Predictions of a model fitted to DFT for possibly hypothetical materials (not simulated directly)

formula  space group  case  method  migration barrier [eV]
Ca2MnO4  I41/acd  Ca migration by the vacancy mechanism, charge: 2, path: the easiest  ML-HSE06 on a learned potential's paths  1.48
perovskite CrScO3  -  O vacancy hopping, ion charge: -2, path: the easiest  ML-r2SCAN on a learned potential's paths  0.71
Ba3SnC  Pm-3m  Ba interstitial migration, path: the easiest  ML-r2SCAN on a learned potential's paths  0.21
SrWO4  I4_1/a  O vacancy hopping, ion charge: -2, path: the easiest  ML-r2SCAN on a learned potential's paths  0.69
AgBiS2  I-42d  Ag interstitial migration, ion charge: 1, path: the easiest  ML-r2SCAN on a learned potential's paths  0.11
Y2Nd6O13  C2/m  Y migration by the interstitial mechanism, charge: 2, path: the easiest  ML-r2SCAN+U on a learned potential's paths  1.73
Sr2MgWO6  P21/c  Mg migration by the interstitial mechanism, charge: 2, path: the easiest  ML-HSE06 on a learned potential's paths  0.84
LiMg2AlO4  Pmc2_1  Li vacancy hopping, ion charge: 3, path: the easiest  ML-HSE06 on a learned potential's paths  0.89
La2Y3Sn4  P2_1/c  Sn vacancy hopping, path: the easiest  ML-r2SCAN on a learned potential's paths  1.45
Sb4Au3  R-3m  Sb vacancy hopping, path: the easiest  ML-r2SCAN+rVV10 on a learned potential's paths  0.65
ZnGa2O4  Fd-3m  Zn migration by the interstitial mechanism, charge: 2, path: the easiest  ML-r2SCAN on a learned potential's paths  0.25
SrZrO3  Pm-3m  Sr vacancy hopping, ion charge: 2, path: the easiest  ML-HSE06 on a learned potential's paths  2.87
ZnTe  -  Te interstitial migration, path: the easiest  ML-r2SCAN+rVV10 on a learned potential's paths  0.07
Sr4LaGaO7  P6_3/mmc  Sr interstitial migration, ion charge: 2, path: the easiest  ML-r2SCAN on a learned potential's paths  0.69
Al5In5Ga2Ag3  Pm  In interstitial migration, path: the easiest  ML-r2SCAN on a learned potential's paths  0.24
Mn4N3  Pm-3m  N vacancy hopping, path: the easiest  ML-r2SCAN on a learned potential's paths  1.71